| Formula | Symmetry | Case | Method | Remark | Result |
|---|---|---|---|---|---|
| Re3Pb/amorphous HfO2 stack | - | - | ML-DFT-r2SCAN | a learned potential made the glass; this method failed a lab check | EWF 4.43 eV |
| Fm-3m LiI(111) on Pmn21 Cu3PTe4(010) | - | - | ML-r²SCAN+rVV10 | this method failed a lab check | work of interfacial separation 0.28 J m-2 |
| Al | No. 194 | dilute Sc solute | ML-DFT-r2SCAN | - | impurity solution energy relative to its pure element -1.16 eV |
| SrZrSn2O7 | P-3m1 | - | ML-DFT-r2SCAN | - | Tr(κL)/3 of the isotopically pure material at 300 K (BTE, r2SCAN functional) 5.5 W/mK |
| Zr7Ti2Ni7Ge7N8 | No. 6 | - | ML-DFT-HSE06 | - | estimated energy band gap 0.00 eV |
| melt-quenched amorphous La14Ti12.2Sc7.4Zr3.3O63.1 | - | - | ML-DFT-r2SCAN | a learned potential made the glass | εs 23.9 |
| monolayer MoSSe (S side down) on a Ti(10-11) electrode | - | - | ML-r²SCAN+rVV10 | - | unrelaxed work of adhesion 4.20 J m-2 |
| a-ZrWSi (atomic ratio Zr:W:Si = 78:14:8) | - | - | ML-DFT-r2SCAN | a learned potential made the glass | volumetric mass density 7.71 g cm⁻³ |
| ThPdCu | No. 140 | - | ML-DFT-r2SCAN | - | G 24.2 GPa |
| YIn3Te6 (10-1) | No. 11 | - | ML-r²SCAN+rVV10 | - | γ_surf 0.32 J m-2 |
| β-(In0.25Ga0.75)2O3/β-AlIn0.25Ga0.75O3 heterostructure grown on β-Al0.25In0.25Ga1.5O3(001) | - | - | an ML model of a dielectric-dependent hybrid + spin-orbit coupling | this method failed a lab check | barrier height for electrons going from β-In0.5Ga1.5O3 to β-AlIn0.25Ga0.75O3 0.81 eV |
| V4AlC3 | No. 194 | neutral Al vacancy (Vac(Al)), aluminum-rich environment | ML-DFT-r2SCAN | - | formation enthalpy 2.41 eV |